Calculated results with some random noise added

When Li occupying one Ga site paired with the Mn-on-Ga substitution at nearest-neighbour distance in wurtzite GaN (P63mc) is calculated with approximate HSE06, the pair binding energy (Li_Ga(-2) + Mn_Ga(-1) → Li_Ga–Mn_Ga(-3)) is -1.03 eV. We ran approximate HSE06 on the first-neighbour pair formed by N at a site normally held by O and F at a site normally held by O in HfO2 (Pca21) and found that its neutral complex dissociation energy is 3.48 eV. We ran approximate HSE06 on lithium in place of one aluminum atom paired with oxygen substituting for nitrogen in wurtzite AlN (P63mc) and found that its pair binding energy at total charge -1 is 2.23 eV. We ran approximate HSE06 on the 1NN complex of substitutional Cl on the O site with the Sc-on-Zr substitution in monoclinic ZrO2 (P21/c) and found that its energy released by the reaction Cl_O(0) + Sc_Zr(-1) → Cl_O–Sc_Zr(-1) is 0.68 eV.